| crystal | symmetry | functional | remark | result |
|---|---|---|---|---|
| Ga(010)/matlockite-type LaOBr(001) interface | - | ML-r2SCAN+rVV10 | this method failed a lab check | work of separation 0.23 J/m² |
| Sn2Ta2O7 | C2/m, no. 12 | ML-r2SCAN+U+rVV10 | - | formation energy -2.43 eV per atom |
| K2Cd3GeAs4 | Cm, no. 8 | ML-HSE | - | predicted band gap 0.00 eV |
| BaS(100) [Fm-3m]/MgTe(10-10) [P63mc] interface | - | ML-r2SCAN+rVV10 with HSE06 band edges | - | valence offset (film less substrate) -0.72 eV |